Surrogate-model predictions

Compound; Case; Theory; Remark; +2/+1 thermodynamic level below the CBM [eV]
α-quartz SiO2; nearest-neighbor pair of the O vacancy and a Sb_Si substitution; ML-predicted HSE06; shallow levels aren't counted; 7.17